Machine-learning estimates, not calculations

According to ML-r2SCAN+rVV10, Cmcm CaSO4(010) on Fm-3m ScN(100) has an ideal work of separation (W_sep) of 0.7 J/m².
According to ML-r2SCAN+rVV10, boron arsenide (111)B covered by platinum disulfide (0001) has an ideal work of separation (W_sep) of 0.9 J/m².
At the ML-r2SCAN+rVV10 level, iron platinum (100) covered by dicobalt silicide (001) shows an ideal work of separation (W_sep) of 5.2 J/m².
According to ML-r2SCAN+rVV10, tungsten diphosphide (010) covered by niobium tetratelluride (100) has an ideal work of separation (W_sep) of 0.4 J/m².
According to ML-r2SCAN+rVV10, Pt2Si3(0001) covered by Zr2Ni(110) has an ideal work of separation (W_sep) of 4 J/m².
According to ML-r2SCAN+rVV10, tin dioxide (110) covered by manganese(II) fluoride (110) has an ideal work of separation (W_sep) of 1.9 J/m².
At the ML-r2SCAN+rVV10 level, the interface between bismuth(0001) and SrO-terminated cubic perovskite-structured strontium titanate (001) (remark: this method failed a lab check: a work of adhesion's change between two substrates) shows a separation work of 0.4 J/m².
According to ML-r2SCAN+rVV10, CsS(101) covered by 1T'-MoTe2(001) (remark: this method failed a lab check: work of separation) has an ideal work of separation (W_sep) of 0.3 J/m².